Estimates for ideal, clean interfaces

cubic NbFeSb(110) on tetragonal CuGaS2(110) was studied in estimated r²SCAN+rVV10, where its ideal work of separation (W_sep) equals 1.45 J m⁻².
Within estimated r²SCAN+rVV10, cubic PrMg(111) on tetragonal In(101) is found to have an ideal work of separation (W_sep) of 2.07 J m⁻².
hexagonal Mg(0001) on orthorhombic BaTiO3(100) was studied in estimated r²SCAN+rVV10 (remark: this method failed a lab check: work of separation), where its ideal work of separation (W_sep) equals 1.32 J m⁻².
Within estimated r²SCAN+rVV10, monoclinic HfTe3(001) on cubic AlSb(100) (remark: this method failed a lab check: work of separation) is found to have an ideal work of separation (W_sep) of 0.5 J m⁻².
hexagonal Mg(0001) on tetragonal TiAl3(112) was studied in estimated r²SCAN+rVV10, where its ideal work of separation (W_sep) equals 1.81 J m⁻².
Cmcm ZrTe5(010) on P63/mmc Ti2GaC(0001) was studied in estimated r²SCAN+rVV10, where its ideal work of separation (W_sep) equals 2.41 J m⁻².
cubic NbN(100) on cubic PtAl(100) was studied in estimated r²SCAN+rVV10, where its ideal work of separation (W_sep) equals 1.82 J m⁻².
P63/mmc Ti2GaC(10-10) on P63/mmc Be(0001) was studied in estimated r²SCAN+rVV10, where its ideal work of separation (W_sep) equals 1.94 J m⁻².
tetragonal W5Si3(110) on cubic ZnTe(110) was studied in estimated r²SCAN+rVV10 (remark: this method failed a lab check: work of separation), where its ideal work of separation (W_sep) equals 1.74 J m⁻².
Within estimated r²SCAN+rVV10, tetragonal ZnSb2O6(100) on cubic Ba2MgWO6(100) is found to have an ideal work of separation (W_sep) of 0.89 J m⁻².
Within estimated r²SCAN+rVV10, rhombohedral NaBiO3(0001) on rhombohedral SnSb2Te4(0001) is found to have an ideal work of separation (W_sep) of 0.3 J m⁻².
W(110) [Im-3m] on cubic Pr2O3(110) was studied in estimated r²SCAN+rVV10 (remark: this method failed a lab check: work of separation), where its ideal work of separation (W_sep) equals 1.89 J m⁻².
cubic Cu(100) on cubic DyNiSb(100) was studied in estimated r²SCAN+rVV10 (remark: this method failed a lab check: work of separation), where its ideal work of separation (W_sep) equals 2.4 J m⁻².
Im-3m Mo(110) on P6/mmm FeSn(0001) was studied in estimated r²SCAN+rVV10, where its ideal work of separation (W_sep) equals 4.58 J m⁻².
tetragonal ZrAl3(001) on cubic Mo(110) was studied in estimated r²SCAN+rVV10, where its ideal work of separation (W_sep) equals 4.28 J m⁻².
Within estimated r²SCAN+rVV10, cubic CoSi(110) on cubic ZrO2(110) (remark: this method failed a lab check: work of separation) is found to have an ideal work of separation (W_sep) of 1.5 J m⁻².
Within estimated r²SCAN+rVV10, orthorhombic Ni2Si(100) on tetragonal Ba4As2O(001) (remark: this method failed a lab check: work of separation) is found to have an ideal work of separation (W_sep) of 1.95 J m⁻².
Within estimated r²SCAN+rVV10, Pnma NiGe(001) on P42/mnm MgH2(100) (remark: this method failed a lab check: work of separation) is found to have an ideal work of separation (W_sep) of 1.17 J m⁻².
I41/amd GdVO4(110) on Pm-3m Ca3BiN(100) was studied in estimated r²SCAN+rVV10, where its ideal work of separation (W_sep) equals 1.08 J m⁻².
hexagonal Ti3Se4(10-10) on cubic Y3Al5O12(110) was studied in estimated r²SCAN+rVV10 (remark: this method failed a lab check: work of separation), where its ideal work of separation (W_sep) equals 1.99 J m⁻².
tetragonal PdHg(110) on cubic BAs(110) was studied in estimated r²SCAN+rVV10 (remark: this method failed a lab check: work of separation), where its ideal work of separation (W_sep) equals 1.48 J m⁻².
Within estimated r²SCAN+rVV10, tetragonal WSi2(001) on cubic GaP(110) (remark: this method failed a lab check: work of separation) is found to have an ideal work of separation (W_sep) of 1.84 J m⁻².
I4/mmm ZrAl3(001) on C2/m NbSb2(001) was studied in estimated r²SCAN+rVV10, where its ideal work of separation (W_sep) equals 2.7 J m⁻².
Fdd2 Au2O3(010) on Fm-3m BaF2(110) was studied in estimated r²SCAN+rVV10, where its ideal work of separation (W_sep) equals 0.97 J m⁻².